# Machine-learning estimates for materials that may not exist (not calculations)

crystal	symmetry	theory	remark	estimated E_gap [eV]
HoCo3O6	C2/m	ML-HSE06	4f levels left out	4.16
Tl10PoWO11	R-3m, No. 166	ML-HSE06	-	1.83
C16H32O4	P-1, No. 2	ML-HSE06	-	6.92
KAc3Ge2SbSe7	R3m, No. 160	ML-DD-RSH-CAM with r2SCAN's spin-orbit coupling	-	1.02